Compound & Space group & Functional & Photon energy hν at the 1 per micron onset of direct absorption [eV] \\
\hline
Cu2AcI4 & I-42m & ML-r2SCAN+U+rVV10 shifted to the HSE06 gap & 3.05 \\
RbClBr$_{2}$ & R-3m & ML-r2SCAN+rVV10 shifted to the HSE06 gap & 3.63 \\
C$_{14}$H$_{16}$N$_{2}$In$_{2}$ & P2$_{1}$/c & ML-r2SCAN+rVV10 shifted to the HSE06 gap & 4.43 \\
Cs$_{6}$Zn$_{2}$O$_{5}$ & Cm & ML-r2SCAN+rVV10 shifted to the HSE06 gap & 3.19 \\
Ra2OS & R-3m & ML-r2SCAN+rVV10 shifted to the HSE06 gap & 3.28 \\
Cd$_{2}$CoO$_{2}$(BO$_{3}$) & Pbam & ML-r2SCAN+U shifted to the HSE06 gap & 3.32 \\
C$_{8}$H$_{14}$BaCl$_{2}$N$_{6}$O$_{4}$ & P-1 & ML-r2SCAN+rVV10 shifted to the HSE06 gap & 4.74 \\
NaU2CuGe8Se23 & Cmcm & ML-r2SCAN shifted to the HSE06 gap & 1.84 \\
Cs$_{2}$MoCuCl$_{6}$ & Fm-3m & ML-r2SCAN shifted to the HSE06 gap+SOC & 2.84 \\
Ba$_{3}$(SH)$_{4}$S & P-3m1 & ML-r2SCAN+rVV10 shifted to the HSE06 gap & 4.26 \\
Ba$_{4}$LaAsO$_{8}$ & Cmmm & ML-r2SCAN shifted to the HSE06 gap & 4.71 \\
O$_{26}$H$_{32}$Sb$_{2}$ & P-1 & ML-r2SCAN+rVV10 shifted to the HSE06 gap & 5.17 \\
Ca(AsF$_{6}$)F & P-1 & ML-r2SCAN shifted to the HSE06 gap & 7.48 \\
Ca3V2O8 & C2/c & ML-r2SCAN shifted to the HSE06 gap & 5.09 \\
CsCuErCl6 & C2 & ML-r2SCAN+rVV10 shifted to the HSE06 gap & 3.06 \\
K2NaInCl6 & P21/c & ML-r2SCAN+rVV10 shifted to the HSE06 gap & 5.32 \\